## C14H17BF2N4 [P-1]
ML-r2SCAN and r2SCAN+rVV10 results
electronic dielectric constant: 2.85

## amorphous B0.9Sc0.1O1.5 on 4H-SiC
ML-r2SCAN with hybrid band edges results
remark: a learned potential made the glass; this method failed a lab check
conduction band lineup (B0.9Sc0.1O1.5 measured from 4H-SiC): 3.27 eV

## MoSc5 [P6_322], scandium vacancy (V_Sc) diffusion, path: the easiest
ML-r2SCAN on a learned potential's paths results
E_m: 0.54 eV

## amorphous silicon aluminum boron oxynitride (Al/(Si+Al+B) = 0.15, B/(Si+Al+B) = 0.08, N/(N+O) = 0.52)
ML-r2SCAN results
remark: a learned potential made the glass
static relative permittivity: 6.66

## In0.5Al0.1875Ga0.3125As/ZnCdSe (Zn fraction 0.3125) heterojunction on GaSb(110)
ML-HSE06 + SOC results
remark: this method failed a lab check
valence band lineup (In0.5Al0.1875Ga0.3125As measured from Zn0.3125Cd0.6875Se): 0.82 eV

## cubic CsPbBr3(100)/Si3Ge(210) [diamond structure (310)]
ML-r2SCAN+rVV10 results
remark: this method failed a lab check
work of separation W_sep: 0.78 J/m^2

## Au [Pm-3n], dilute Al solute
ML-r2SCAN results
heat of solution ΔH_sol from the pure element: -0.86 eV

## V4Cr2N [C2/m]
ML-r2SCAN results
incompressibility: 175 GPa

## Ti5In3C [P63/mcm], (10-10) surface
ML-r2SCAN results
vacuum work function: 4.49 eV

## MgAlO(BO3) [Pnma], neutral oxygen monovacancy (V_O), at the O-rich extreme
ML-r2SCAN results
E_f: 6.70 eV

## a-Nb0.66B0.28Ti0.06O2.19
ML-r2SCAN with HSE06's shift results
remark: a learned potential made the glass; this method failed a lab check
estimated optical band gap (Tauc): 4.23 eV

## CuAl31O48 [R3]
ML-r2SCAN results
ε_s: 11.2

## Co0.5Zr0.32Ta0.09P0.09 amorphous alloy
ML-r2SCAN results
remark: a learned potential made the glass; the modulus is about 15% above a fully relaxed glass's
Young modulus: 127 GPa

## RbHBrCl [Cm]
ML-r2SCAN+rVV10 results
effective hole mass: 2.87 m_0

## MoSnTe6 [P2_12_12]
ML-r2SCAN+rVV10 results
incompressibility: 24.5 GPa

## amorphous Si82V18 oxide
ML-HSE06 results
remark: a learned potential made the glass
estimated gap with tail states: 5.04 eV

## amorphous silicon aluminum yttrium oxynitride (Al/(Si+Al+Y) = 0.3, Y/(Si+Al+Y) = 0.14, N/(N+O) = 0.22)
ML-r2SCAN with HSE06's shift results
remark: a learned potential made the glass; this method failed a lab check
estimated optical band gap (Tauc): 5.34 eV

## K2MnF4 (110) [Cmce], from the bulk band edges
ML-r2SCAN results
ionization potential (IP): 4.26 eV

## LiV4Cu6O13 [Cm]
ML-r2SCAN+U results
effective mass of electrons: 6.1 m_0

## Ba8Ti6O19(O2) [P4/nmm]
ML-r2SCAN results
high-frequency dielectric constant ε_∞ (r2SCAN): 5.20

## Si3Ge(112) [diamond structure (110)]/AgInS2(110) interface
ML-r2SCAN+rVV10 with HSE06 band edges results
valence band lineup (Si3Ge measured from AgInS2): 1.18 eV

## Lu3Re on amorphous Al2O3
ML-r2SCAN results
remark: a learned potential made the glass
unrelaxed work of separation: 3.56 J/m^2

## SrMgBr4 [C2/m]
ML-r2SCAN+rVV10 results
effective mass of electrons: 0.37 m_0

## CdSrPtO3 [C2/m]
ML-r2SCAN results
effective hole mass: 1.58 m_0

## Hg3AsO4Br [P6_3mc]
ML-r2SCAN results
ε_s: 13.5

## amorphous As17Ge10Fe73
ML-r2SCAN+rVV10 results
remark: a learned potential made the glass
mass density ρ_m: 7.43 g/cm3

## Zr(0001) in contact with KCl(001)
ML-r2SCAN+rVV10 with HSE06 band edges results
barrier height Φ_Bn: 1.55 eV

## Hf2SAs3 [P-4m2]
ML-r2SCAN results
incompressibility: 121 GPa

## HgCd2SeS2 [Imm2], selenium-site germanium (Ge_Se), defect formation energy minimized over growth conditions
ML-r2SCAN with HSE06 band edges results
remark: further charges may be stable
defect formation energy with E_F halfway between the VBM and CBM: 2.24 eV

## CaAl2SiN4 [Pmn2_1], temperature: 300
ML-r2SCAN+rVV10 results
κ_L (avg., isotopically pure, 300 K, r2SCAN-BTE): 34 W/m·K

## InGaAs (In fraction 0.4375)/In0.1875Al0.4375Ga0.375P heterojunction on InP(001)
ML-HSE06 + SOC results
remark: this method failed a lab check
valence band lineup (In0.4375Ga0.5625As measured from In0.1875Al0.4375Ga0.375P): 0.36 eV

## amorphous Nb61Hf30Sr9 oxide
ML-r2SCAN+rVV10 results
remark: a learned potential made the glass
mass density ρ_m: 5.67 g/cm3